Task: estimate the ML-r2SCAN+rVV10 result for K₂Pd₂Sn in No. 10.
Answer: heat of formation -0.27 eV atom⁻¹

Task: estimate the ML-r2SCAN+D3 result for Si₃₅Te₆₅ glass (remark: a learned potential made the glass).
Answer: estimated gap without tail states 1.38 eV

Q: What does ML-DFT-r2SCAN give for the (10-12) surface of Ge5MoOs2 in P3121?
A: The work function Φ is 4.60 eV.

Q: What does ML-r2SCAN+rVV10 give for a (404̄1)-oriented Bi₂O₁₂S₃ surface in No. 148 (from the bulk band edges)?
A: The ionization energy is 8.09 eV.

Task: estimate the ML-DFT-r2SCAN result for HfN₆Ni₃Zr₂ in No. 31.
Answer: modulus of rigidity (G) 88 GPa

Task: estimate the ML-r2SCAN+rVV10 result for C₁₅H₈I₂O₃ in No. 2.
Answer: effective mass of electrons 5.7 m_0

Task: estimate the ML-r2SCAN+rVV10 with HSE06 band edges result for Fd-3m HfMo2(110) on R-3m NaHoS2(10-11) (remark: this method failed a lab check; 4f levels left out).
Answer: Ec − EF at the interface 0.45 eV

Q: What does ML-DFT-r2SCAN give for Ti2Ga on 6H-SiC(000-1)?
A: The interfacial energy per unit area (γ_int) is 1.12 J m⁻².